Surrogate-model predictions

{"formula": "P63/mmc Os(0001) on Fm-3m BaF2(111)", "xc": "estimated r²SCAN+rVV10", "remark": "this method failed a lab check: work of separation", "work of separation (WoS) [J m⁻²]": 0.7}
{"formula": "Pd2B(110) grown on LaBi(100)", "xc": "estimated r²SCAN+rVV10", "work of separation (WoS) [J m⁻²]": 1.65}
{"formula": "Zr3Al3C5(0001) grown on ScAlN2(100) [wurtzite (11-20)]", "xc": "estimated r²SCAN+rVV10", "remark": "this method failed a lab check: work of separation", "work of separation (WoS) [J m⁻²]": 2.5}
{"formula": "LaPb3(110) grown on Co2FeAl(111)", "xc": "estimated r²SCAN+rVV10", "work of separation (WoS) [J m⁻²]": 2.64}
{"formula": "P4/mmm TiAl(001) on Pnma PtSi(101)", "xc": "estimated r²SCAN+rVV10", "work of separation (WoS) [J m⁻²]": 4.3}
{"formula": "Ti2O(0001) grown on V3Sb(111)", "xc": "estimated r²SCAN+rVV10", "work of separation (WoS) [J m⁻²]": 4.27}
{"formula": "Li(110) grown on YH2(111)", "xc": "estimated r²SCAN+rVV10", "work of separation (WoS) [J m⁻²]": 0.9}
{"formula": "NdGa2(10-11) grown on PtCoO2(01-12)", "xc": "estimated r²SCAN+rVV10", "work of separation (WoS) [J m⁻²]": 2.63}
{"formula": "film of Ce(111) on MoSi2(110)", "xc": "estimated r²SCAN+rVV10", "remark": "this method has passed no lab check, and failed one on pairs that react", "interfacial cleavage energy [J m⁻²]": 2.93}
{"formula": "Fd-3m LaPt2(110) on Fm-3m MgSe(100)", "xc": "estimated r²SCAN+rVV10", "remark": "this method failed a lab check: work of separation", "work of separation (WoS) [J m⁻²]": 1.39}
{"formula": "Pt(100) grown on Ag(110)", "xc": "estimated r²SCAN+rVV10", "work of separation (WoS) [J m⁻²]": 3.29}
{"formula": "VB(010) grown on CoGa3(001)", "xc": "estimated r²SCAN+rVV10", "work of separation (WoS) [J m⁻²]": 4.13}
{"formula": "Cmcm Nb2B3(010) on P-3m1 SnS2(0001)", "xc": "estimated r²SCAN+rVV10", "remark": "this method failed a lab check: work of separation", "work of separation (WoS) [J m⁻²]": 2.95}
{"formula": "film of RuAl(110) on HfSi(111)", "xc": "estimated r²SCAN+rVV10", "remark": "this method has passed no lab check, and failed one on pairs that react", "interfacial cleavage energy [J m⁻²]": 3.67}
{"formula": "CaTi2O4(010) grown on WSi2(101)", "xc": "estimated r²SCAN+rVV10", "work of separation (WoS) [J m⁻²]": 2.12}
{"formula": "Pt3Te4(0001) grown on Au(100)", "xc": "estimated r²SCAN+rVV10", "work of separation (WoS) [J m⁻²]": 1.27}
{"formula": "Pm-3m YZn(100) on Fm-3m Rb2PtCl6(111)", "xc": "estimated r²SCAN+rVV10", "remark": "this method failed a lab check: work of separation", "work of separation (WoS) [J m⁻²]": 2.46}
{"formula": "Ti6O(10-10) grown on PaN(100)", "xc": "estimated r²SCAN+rVV10", "work of separation (WoS) [J m⁻²]": 3.88}
{"formula": "Pnma Cr3C2(101) on P-4m2 AlGaAs2(100) [zincblende (110)]", "xc": "estimated r²SCAN+rVV10", "remark": "this method failed a lab check: work of separation", "work of separation (WoS) [J m⁻²]": 2.5}
{"formula": "TmMg(110) grown on HfRu(100)", "xc": "estimated r²SCAN+rVV10", "work of separation (WoS) [J m⁻²]": 4.05}
{"formula": "TiRu(110) grown on TbNiSb(110)", "xc": "estimated r²SCAN+rVV10", "remark": "this method failed a lab check: work of separation", "work of separation (WoS) [J m⁻²]": 3.46}
{"formula": "Be(0001) grown on PbI2(0001)", "xc": "estimated r²SCAN+rVV10", "remark": "this method failed a lab check: work of separation", "work of separation (WoS) [J m⁻²]": 0.18}
{"formula": "film of Ag(001) on TaB(111)", "xc": "estimated r²SCAN+rVV10", "remark": "this method has passed no lab check, and failed one on pairs that react", "interfacial cleavage energy [J m⁻²]": 2.71}
{"formula": "Pa-3 CuS2(110) on Fm-3m Pb(110)", "xc": "estimated r²SCAN+rVV10", "work of separation (WoS) [J m⁻²]": 0.9}
{"formula": "SiGe(110) grown on ZnSiAs2(110)", "xc": "estimated r²SCAN+rVV10", "work of separation (WoS) [J m⁻²]": 2.35}
{"formula": "Fm-3m TiN(100) on C2/m CuAl(11-2)", "xc": "estimated r²SCAN+rVV10", "work of separation (WoS) [J m⁻²]": 1.43}
{"formula": "PtSn2(110) grown on AlAs(110)", "xc": "estimated r²SCAN+rVV10", "remark": "this method failed a lab check: work of separation", "work of separation (WoS) [J m⁻²]": 0.86}
{"formula": "Pnma GdScO3(001) on Cmcm La3TaO7(001)", "xc": "estimated r²SCAN+rVV10", "work of separation (WoS) [J m⁻²]": 1.66}
{"formula": "TaO2(100) grown on NbGa3(101)", "xc": "estimated r²SCAN+rVV10", "work of separation (WoS) [J m⁻²]": 2.01}
{"formula": "film of Ta(110) on Ta2O5(111)", "xc": "estimated r²SCAN+rVV10", "remark": "this method failed a lab check: a work of adhesion's change between two substrates", "interfacial cleavage energy [J m⁻²]": 2.27}
{"formula": "NbGe2(0001) grown on YZn(100)", "xc": "estimated r²SCAN+rVV10", "work of separation (WoS) [J m⁻²]": 2.97}
{"formula": "Zr3Al3C5(0001) grown on Fe3Al(110)", "xc": "estimated r²SCAN+rVV10", "work of separation (WoS) [J m⁻²]": 3}